melt-quenched amorphous Te0.78Ge0.22 | an ML model of a learned potential | specific mass 5.37 g cm⁻³
RaS3Se in Pnma | ML-r2SCAN and r2SCAN+rVV10 | optical permittivity ε_opt 5.44
Cu2Ni7Pd2Zn17 in R-3m, (01-12) surface | ML-r²SCAN | surface energy per unit area 1.38 J/m2
Cl2Cs8O3 in C2/m | ML-r2SCAN+rVV10 | estimated energy gap 1.26 eV
GaN (0001)–V interface | ML-r2SCAN with HSE06 band edges (remark: this method failed a lab check) | electron injection barrier 0.45 eV
Ag2AlBO4 in I-4 | ML-evGW0 | estimated energy gap 3.22 eV
SiO2 with a Nb3Al metal gate | ML-r²SCAN (remark: a learned potential made the glass) | unrelaxed W_sep 1.45 J/m2
amorphous Sn56Zr44 oxide | ML-r2SCAN+rVV10 (remark: a learned potential made the glass) | formation energy per atom (E_form) -2.58 eV atom⁻¹
Fm-3m CaF2(111) on P42/nmc ZrO2(100) | ML-r2SCAN+rVV10 (remark: this method failed a lab check) | interfacial work of separation 1.18 J/m2
BeHf6N4 in Cmcm, (130) surface | an ML model of the study of adsorption in HSE06 (starting from r2SCAN's structures) | hybrid-DFT (HSE06) adsorption energy for *O -3.18 eV
AlBr6H8N2Na in Fm-3m | ML-GW (G0W0 from r2SCAN) | estimated energy gap 6.31 eV
YAl2Fe6Si2 in P63/mmc | ML-r²SCAN | estimated energy gap 0.00 eV
CdInSbTe in P1 | ML-r²SCAN | formation enthalpy -0.35 eV atom⁻¹
GeSY2 in I41/amd | ML-r2SCAN+rVV10 | estimated energy gap 0.00 eV
Li5NbO5 in C2/m, O vacancy (V_O) | ML-r2SCAN with HSE06 band edges (remark: further charges may be stable) | (+/0) charge transition level above the VBM 4.10 eV
Ni (001)/CoSi (110) interface | ML-r2SCAN+rVV10 (remark: this method failed a lab check) | interfacial work of separation 4.14 J/m2
SiSn2Ge2TeP6 in C2/m, Ge migration by the vacancy mechanism, charge: 2, path: the easiest | ML-r2SCAN+rVV10 on a learned potential's paths | migration barrier Em 1.29 eV
AgIn4Pt in P4/mmm | ML-r²SCAN | bulk modulus K 80 GPa
interface of NaTaO3 with KTaO3 grown on K0.5Na0.5Ta0.75Nb0.25O3(001) | an ML model of a dielectric-dependent hybrid + SOC (remark: this method failed a lab check) | valence band offset Ev(NaTaO3) − Ev(KTaO3) -0.02 eV
TaP (001) with a Ca2SnO4 (010) overlayer | ML-r2SCAN+rVV10 (remark: this method failed a lab check) | interfacial work of separation 3.79 J/m2
F-43m CdTe(110) on P42/mnm TiO2(101), fit 2 | ML-r2SCAN+rVV10 with HSE06 band edges | valence band offset Ev(CdTe) − Ev(TiO2) 2.11 eV
LiY3In3GaO11 in Pnma, (121) surface | ML-RPBE | RPBE-calculated carbon adsorption energy ΔE_C* 3.80 eV
La6RuSb2 in P-62m | ML-r2SCAN+rVV10 | bulk modulus K 52 GPa
melt-quenched amorphous Te0.53S0.39Si0.08 | ML-r2SCAN+rVV10 (remark: a learned potential made the glass) | E 17.0 GPa
melt-quenched amorphous Si0.53Zr0.3B0.1Na0.07O1.85 | ML-r2SCAN+rVV10 (remark: a learned potential made the glass) | formation energy per atom (E_form) -3.09 eV atom⁻¹
Au12Cd6C in R-3, (5-3-22) surface | ML-r²SCAN | work function Φ 4.64 eV
Al3Be2P3Te2 in Imm2, (010) surface | ML-RPBE | RPBE-calculated nitrogen adsorption energy ΔE_N* 1.03 eV
P42/mnm SnO2(100) on Immm LiC(101) | ML-r2SCAN+rVV10 (remark: this method failed a lab check) | interfacial work of separation 0.95 J/m2
LaCoGe in P-62m | ML-r²SCAN | resistivity ρ at 300 K 135 μΩ cm
CuGaGeS4 in I-4, (110) surface, from the bulk band edges | ML-HSE | ionization potential 6.72 eV
melt-quenched amorphous Co0.54B0.46 | ML-r²SCAN (remark: a learned potential made the glass; the modulus is about 15% above a fully relaxed glass's) | E 230 GPa
Ir10Pt16Si9Y4 in Fm-3m | ML-r²SCAN | modulus of rigidity 82 GPa